Estimates for ideal, clean interfaces

1. WN(10$\bar{1}$0) (P$\bar{6}$m2) on a NdB$_{3}$O$_{6}$(10$\bar{1}$) (C2/c) substrate: surrogate r2SCAN+rVV10 (remark: this method failed a lab check: work of separation) work of separation 0.69 J/m²
2. R-3m Ca2PI(0001) on P63mc CdSe(11-20): surrogate r2SCAN+rVV10 work of separation 0.3 J/m²